Surrogate-model predictions

V(110) on IrO2(110) (rutile structure) by surrogate r2SCAN+rVV10 (remark: this method has passed no lab check, and failed one on pairs that react) → work of separation (WoS) 5.59 J m⁻²
RbI (100) on top of GeSe (001) by surrogate r2SCAN+rVV10 → work of interfacial separation 0.24 J m⁻²
Pbcn V2C(010) on R-3 ZnGeO3(0001) by surrogate r2SCAN+rVV10 (remark: this method failed a lab check: work of separation) → work of interfacial separation 1.97 J m⁻²
Ti (0001) on top of Cu2SnTe3 (121) by surrogate r2SCAN+rVV10 → work of interfacial separation 2.73 J m⁻²
PrMg (100) on top of MnIr (110) by surrogate r2SCAN+rVV10 → work of interfacial separation 3.13 J m⁻²
Nb (110)/FeB-type TiSi (001) by surrogate r2SCAN+rVV10 (remark: this method has passed no lab check, and failed one on pairs that react) → work of separation (WoS) 3.69 J m⁻²
Fe (110) on top of Ba3SnO (100) by surrogate r2SCAN+rVV10 → work of interfacial separation 1.94 J m⁻²
Zr (10-11) on top of Ti3AlN (110) by surrogate r2SCAN+rVV10 → work of interfacial separation 4 J m⁻²
LaCrO3 (001) on top of tetragonal BaTiO3 (110) by surrogate r2SCAN+rVV10 → work of interfacial separation 3.12 J m⁻²
KYS2 (10-14) on top of ZnSe2 (110) by surrogate r2SCAN+rVV10 → work of interfacial separation 0.6 J m⁻²
Fm-3m NiSi2(110) on P63/mmc CuS(0001) by surrogate r2SCAN+rVV10 → work of interfacial separation 1.54 J m⁻²
Pd7Se4 (010) on top of CsN3 (110) by surrogate r2SCAN+rVV10 (remark: this method failed a lab check: work of separation) → work of interfacial separation 0.23 J m⁻²
Pd (111) on top of OsAl2 (001) by surrogate r2SCAN+rVV10 (remark: this method failed a lab check: work of separation) → work of interfacial separation 4.58 J m⁻²
Nb3S4 (10-10) on top of LaBi (100) by surrogate r2SCAN+rVV10 → work of interfacial separation 1.3 J m⁻²
SrSn2As2 (0001) on top of Pd3B (010) by surrogate r2SCAN+rVV10 → work of interfacial separation 1.79 J m⁻²
PaAs (100) on top of KErS2 (0001) by surrogate r2SCAN+rVV10 (remark: this method failed a lab check: work of separation) → work of interfacial separation 0.26 J m⁻²
Pd (100) on top of Bi2O3 (010) by surrogate r2SCAN+rVV10 (remark: this method failed a lab check: work of separation) → work of interfacial separation 0.99 J m⁻²
Al (100) on top of Cu2CdGeTe4 (001) by surrogate r2SCAN+rVV10 (remark: this method failed a lab check: work of separation) → work of interfacial separation 0.99 J m⁻²
NiSb2 (010) on top of InAs (110) by surrogate r2SCAN+rVV10 (remark: this method failed a lab check: work of separation) → work of interfacial separation 0.74 J m⁻²
α-W (111) on top of KCl (100) by surrogate r2SCAN+rVV10 (remark: this method failed a lab check: work of separation) → work of interfacial separation 0.53 J m⁻²
AlP (100) on top of GaP (100) by surrogate r2SCAN+rVV10 → work of interfacial separation 2.37 J m⁻²
TiAl (101) on top of MoB (001) by surrogate r2SCAN+rVV10 → work of interfacial separation 4.34 J m⁻²
Pnma CaTiO3(001) on P21/c Sr2B2O5(001) by surrogate r2SCAN+rVV10 → work of interfacial separation 1.14 J m⁻²
ZrRh3 (100) on top of NbRh3 (110) by surrogate r2SCAN+rVV10 → work of interfacial separation 5.19 J m⁻²
ZrNi3 (10-10) on top of V (100) by surrogate r2SCAN+rVV10 → work of interfacial separation 4.59 J m⁻²
P63/mmc Ti(10-10) on I-4 Ti3Ge(110) by surrogate r2SCAN+rVV10 → work of interfacial separation 3.97 J m⁻²
Re (0001)/Zr-terminated orthorhombic perovskite-type CaZrO3 (010) by surrogate r2SCAN+rVV10 (remark: this method failed a lab check: a work of adhesion's change between two substrates) → work of separation (WoS) 1.58 J m⁻²
Y2BiO2 (103) on top of hexagonal MoTe2 (0001) by surrogate r2SCAN+rVV10 (remark: this method failed a lab check: work of separation) → work of interfacial separation 0.49 J m⁻²
Ta2C (0001) on top of Ra (100) by surrogate r2SCAN+rVV10 → work of interfacial separation 1.4 J m⁻²
TiRe (100) on top of Ti6O (0001) by surrogate r2SCAN+rVV10 → work of interfacial separation 5.92 J m⁻²
Ag (110) on top of TaN (10-10) [P-6m2] by surrogate r2SCAN+rVV10 → work of interfacial separation 1.53 J m⁻²
RuTe2 (100) on top of cubic CdSe (110) by surrogate r2SCAN+rVV10 → work of interfacial separation 0.59 J m⁻²